Surrogate-model predictions

compound & space group & case & functional & binding energy of the complex (isolated defects minus complex) for (Ag_Hf-Si_Hf)⁻ formed from Ag_Hf⁻ + Si_Hf⁰ [eV] \\
\hline
monoclinic hafnium dioxide & P2₁/c & complex of an Ag-on-Hf substitution and a Si-on-Hf substitution (AgHf–SiHf) & ML-HSE06 & 1.13 \\